Formula	Symmetry	Case	Functional	Result
LaCuHf₂N₄	No. 63	-	ML-r2SCAN	E_CB2 − E_CB1 0.04 eV
BiAl₃(CO₃)₄	No. 8	at 300 K	ML-r2SCAN	lattice thermal conductivity 4.7 W/(m·K)
Li₂MnSiSe₄	No. 31	-	ML-r2SCAN with spin–orbit coupling	spin-splitting parameter α of the conduction band 0.0784 eV Å
Y12Mg5Al2Zn5	Pmmm	-	ML-r2SCAN	bulk resistivity times mean free path along the axis where the product is largest 39.8 ×10⁻¹⁶ Ω m²
Nb₅VSb₂	No. 115	-	ML-r2SCAN	bulk resistivity × electron mean free path 34.9 ×10⁻¹⁶ Ω m²
Sc₅Mn₂GaIrAuN₆	No. 123	-	ML-r2SCAN	R(550 nm) 34.9 %
tin difluoride	No. 19	-	ML-r2SCAN+rVV10 and r2SCAN	highest polar LO phonon frequency 504 cm-1
Ti₈Cu₃Zn	No. 123	-	ML-r2SCAN	mean interband ε″ (800–2500 nm) 36.5
ScAs (100)/tetragonal BaTiO₃ (110) junction	-	-	ML-r2SCAN+rVV10	minimum distance across the interface d_min 2.02 Å
Ba₁₀Mg₂V₂W₃O₂₆	No. 122	-	ML-r2SCAN+U	magnon bandwidth W 8.3 meV
Ra₄OF₆	No. 186	at 300 K	ML-r2SCAN+rVV10	lattice thermal conductivity 2.41 W/(m·K)
Ba₃Ge₃O₆(BO₃)₂	No. 2	-	ML-r2SCAN shifted to the HSE06 gap	Abbe number V_d 56.5
Sc2BiCe	R3m	-	ML-r2SCAN+rVV10	interband part of Im ε(ω) at a photon energy of 1 eV 27.8
Ac₄N₂Se₃	No. 12	-	ML-r2SCAN+rVV10	vibrational Helmholtz energy A_vib at 100 K 24.8 meV per atom
stillwellite-type BaBAsO₅	-	-	ML-HSE06	refr. index 1.69
CaAg6Ge2	P4/mmm	-	ML-r2SCAN	unscreened Drude ħω_p 5.56 eV